Learned estimates of DFT results (not simulated directly)

Ba8Sb4OF2 (#139); ML-r2SCAN+rVV10; electron mass (in the ab plane) 0.24 m_e